Q: What does ML-DFT (r2SCAN) give for Sr2AlTaO6 in Fm-3m?
A: The average linear thermal expansion coefficient at 300 K is 7.9 ×10⁻⁶ K⁻¹.

Q: What does ML-r²SCAN+rVV10 give for CsAl6Ag3Te9HI7 in P1?
A: The effective mass (holes) is 2.07 m₀.